These calculated values have been blurred a little, so none is exact

zinc blende SiGe, hydrogen-boron pair (H_i–B_Ge), an ordered alloy
functional: approximate HSE06
transition level below conduction band (0/-2): 0.36 eV

indium gallium zinc oxide InGaZnO4 in P2/m, fluorine-nitrogen pair (F_i–N_O), an ordered alloy
functional: approximate HSE06
remark: N_O–F_i(+2) can rearrange into a lower defect; N_O–F_i(+1) can rearrange into a lower defect; the host may rearrange around N_O–F_i(+1); N_O–F_i can rearrange into a lower defect
transition level below conduction band (+2/+1): 4.02 eV

hafnium zirconium oxide HfZrO4 in Pc, scandium-carbon pair (Sc_Hf–C_O), an ordered alloy
functional: approximate HSE06
transition level below conduction band (-1/-3): 2.19 eV

w-AlN, titanium-beryllium pair (Ti_Al–Be_Al)
functional: approximate HSE06
transition level below conduction band (+1/0): 5.75 eV

alpha-quartz SiO2, oxygen self-interstitial (O_i)
functional: approximate HSE06
transition level below conduction band (-1/-2): 3.88 eV

θ-Al2O3, oxygen vacancy (V_O)
functional: approximate HSE06
transition level below conduction band (+2/0): 3.17 eV

baddeleyite-type HfO2, titanium-scandium pair (Ti_Hf–Sc_Hf)
functional: approximate HSE06
remark: the host may rearrange around Sc_Hf–Ti_Hf(+1)
transition level below conduction band (+2/+1): 5.48 eV

zinc blende ZnS, hydrogen-hydrogen pair (H_i–H_i)
functional: approximate HSE06
transition level below conduction band (+2/0): 2.69 eV

4H-SiC in P63mc, As on Si's site next to Sc on Si's site
functional: approximate HSE06
transition level below conduction band (+1/0): 2.79 eV